Machine-learning estimates, not calculations

compound, method, remark, work of separation [J/m²]
V(111)/Ni3P(110), estimated r2SCAN+rVV10, -, 4.3
P6/mmm YSi2(11-20) on P4/mmm CoPt(101), estimated r2SCAN+rVV10, -, 3.1
Ca2AsI(0001)/Ba3V2O8(01-12), estimated r2SCAN+rVV10, -, 0.3
Fe(110)/HfSi2(021), estimated r2SCAN+rVV10, -, 3.8
Na(110)/orthorhombic perovskite-type YAlO3(100) stack, estimated r2SCAN+rVV10, this method failed a lab check: a work of adhesion's change between two substrates, 0.7
Ni(100)/CaAgAs(0001), estimated r2SCAN+rVV10, this method failed a lab check: work of separation, 1.4
TiS2(0001)/TbN(100), estimated r2SCAN+rVV10, -, 1
TaNi2(001)/TiAl3(001), estimated r2SCAN+rVV10, -, 4.2
I4/mcm Zr2Ni(110) on R-3m TlBiTe2(01-12), estimated r2SCAN+rVV10, this method failed a lab check: work of separation, 2.3
RhSi(110)/WSi2(001), estimated r2SCAN+rVV10, -, 3
TaGe2(10-10)/TiC(100), estimated r2SCAN+rVV10, -, 2.3
P21/m HfS3(001) on Pnma SnS(100), estimated r2SCAN+rVV10, -, 0.3
Hf5Te4(110)/Bi2Al4O9(010), estimated r2SCAN+rVV10, this method failed a lab check: work of separation, 1.1
Fm-3m ZrB12(100) on P4/mmm CoPt(100), estimated r2SCAN+rVV10, -, 4.9
Ti5Se4(100)/Mo3Te4(10-11), estimated r2SCAN+rVV10, -, 0.7
La2Sn2O7(100)/InNbO4(110), estimated r2SCAN+rVV10, -, 1.3
V3Si(110)/LaSn3(100), estimated r2SCAN+rVV10, -, 3.1
YRh2(110)/CrO2(101), estimated r2SCAN+rVV10, -, 3.4
ZnIn2Se4(001)/RuS2(100), estimated r2SCAN+rVV10, -, 1.2
TlInTe2(100)/AlPO4(0001), estimated r2SCAN+rVV10, -, 0.4
Ir(110)/Li(100), estimated r2SCAN+rVV10, -, 3.8
Ti9Se2(010)/Cu(111), estimated r2SCAN+rVV10, -, 2.3
Pd3Te2(110)/Mn2Au(001), estimated r2SCAN+rVV10, -, 2.7
P6/mmm ZrB2(0001) on R-3m KSmS2(0001), estimated r2SCAN+rVV10, this method failed a lab check: work of separation, 0.6